{"compound": "Hf7InCsO16", "space_group": "P1", "method": "ML-HSE06 hybrid DFT", "ε(0)": 14.3}
{"compound": "ordered Na0.5Li0.5B2NO2", "space_group": "P-1", "method": "ML-r²SCANh", "ε(0)": 5.32}
{"compound": "Ni2RuSiSe2S2", "space_group": "C2", "method": "ML-r²SCAN+rVV10", "ε(0)": 18.1}
{"compound": "AlBi3O6", "space_group": "C222", "method": "ML-r²SCANh", "ε(0)": 37.9}
{"compound": "FeYO3", "space_group": "P21/c", "method": "ML-r2SCAN meta-GGA", "ε(0)": 23.0}
{"compound": "Li6MgTe4", "space_group": "P63mc", "method": "ML-r2SCAN meta-GGA", "ε(0)": 8.7}
{"compound": "MoZr3Ni4O12", "space_group": "Pm", "method": "ML-r2SCAN meta-GGA", "ε(0)": 22.5}
{"compound": "TiAs2O7", "space_group": "P2/c", "method": "ML-r2SCAN meta-GGA", "ε(0)": 14.4}